Surrogate-model predictions

Compound  Theory  Remark  Separation work [J/m^2]
K(110) on a ZrO$_2$(210) (polar orthorhombic hafnia type) substrate  estimated r²SCAN+rVV10  this method failed a lab check: a work of adhesion's change between two substrates  0.77